ML-r2SCAN gives the (010) facet of PN2H in P2_12_12_1, No. 19 (from the bulk band edges) an electron affinity χ of 2.33 eV.

ML-r2SCAN+rVV10 predicts that the (001) facet of ErH6As3O6 in P-42_1c, No. 114 (from the bulk band edges) (remark: 4f levels left out) has an electron affinity χ of 1.51 eV.

ML-HSE06 predicts that the (0001) facet of Ta7Li3O19 in P6_3/m, No. 176 (from the bulk band edges) has an electron affinity χ of 4.60 eV.

ML-HSE06 gives the (110) facet of ordered Er7ThTe3.5Se0.5S8 in P-1, No. 2 (from the bulk band edges) (remark: 4f levels left out) an electron affinity χ of 3.51 eV.

ML-r2SCAN gives the (110) facet of TaLi2N2F in Pmmn, No. 59 (from the bulk band edges) an electron affinity χ of 2.65 eV.

ML-r2SCAN+rVV10 gives the (01-12) facet of LaNaO2 in R-3m, No. 166 (from the bulk band edges) an electron affinity χ of 0.10 eV.

ML-r2SCAN predicts that the (20-1) facet of NbK2F7 in C2/c, No. 15 (from the bulk band edges) has an electron affinity χ of 3.50 eV.

ML-r2SCAN predicts that the (10-11) surface of ZnCO3 in R-3c (from the bulk band edges) has an electron affinity χ of 2.84 eV.

ML-HSE06 predicts that the (110) surface of LiMoB6 in Cmce (from the bulk band edges) has an electron affinity χ of 3.45 eV.

ML-r2SCAN+rVV10 predicts that the (110) facet of Bi2Te3 in Fdd2, No. 43 (from the bulk band edges) has an electron affinity χ of 4.36 eV.

ML-r2SCAN+rVV10 predicts that the (100) facet of CdNa2GeTe2Se2 in C2, No. 5 (from the bulk band edges) has an electron affinity χ of 3.78 eV.

ML-r2SCAN gives the (110) facet of MgCuCa3O6 in C2/c, No. 15 (from the bulk band edges) an electron affinity χ of 3.78 eV.

ML-HSE06 predicts that the (011) facet of β-CoSO4 (from the bulk band edges) has an electron affinity χ of 3.99 eV.

ML-r2SCAN+rVV10 predicts that the (10-11) facet of Nb6AmCl18 in R-3, No. 148 (from the bulk band edges) has an electron affinity χ of 5.09 eV.

ML-r2SCAN gives the (100) facet of VGd4CaAsO7 in Pmm2, No. 25 (from the bulk band edges) an electron affinity χ of 2.03 eV.

ML-HSE06 predicts that the (100) facet of PrNiO5P in P-1, No. 2 (from the bulk band edges) (remark: 4f levels left out) has an electron affinity χ of 1.71 eV.